Values estimated by a neural network:

We ran ML-r2SCAN on BaCoTa (I4mm) and found that its relative change in magnetic moment per unit volumetric strain, (dM/M)/(dV/V) is 1.88. We ran ML-r2SCAN on YIrCu (P-62m) and found that its imaginary dielectric function ε2 (interband only) at 1.5 eV is 32.3. When C2/c Bi2Se3O10(100) on R-3c Al2O3(01-12) is calculated with ML-r2SCAN+rVV10 with HSE06 band edges, the CBO (Bi2Se3O10 relative to Al2O3) is -3.55 eV. We ran ML-r2SCAN+rVV10 and r2SCAN on AlIn2PS3 (Cm) and found that its summed IR intensity ΣI_IR is 2694 km/mol.